Surrogate-model predictions

cubic PrB6(111) with a fluorite-type NiSi2(111) overlayer by ML-r2SCAN+rVV10 → work of separation 1.6 J/m²
orthorhombic ZrPtGe(100) with an oP10-CrB4(101) overlayer by ML-r2SCAN+rVV10 → work of separation 4.2 J/m²
hexagonal Pm(0001) with a tetragonal NbP(101) overlayer by ML-r2SCAN+rVV10 → work of separation 3.5 J/m²
rhombohedral MgAl2Se4(0001) with a monoclinic Ba3P14(010) overlayer by ML-r2SCAN+rVV10 → work of separation 0.2 J/m²
hexagonal YCu5(0001) with a fcc Pt(100) overlayer by ML-r2SCAN+rVV10 → work of separation 5.1 J/m²
Ni(111) in contact with SiO2(110) (rutile structure) by ML-r2SCAN+rVV10 (remark: this method failed a lab check: a work of adhesion's change between two substrates) → work of separation 1.2 J/m²
P63/mmc Ta2GaC(0001) on R-3m Y2C(0001) by ML-r2SCAN+rVV10 → work of separation 3.2 J/m²
Ag(111) on Ti2N(110) (anti-rutile structure) by ML-r2SCAN+rVV10 (remark: this method has passed no lab check, and failed one on pairs that react) → work of separation 2.4 J/m²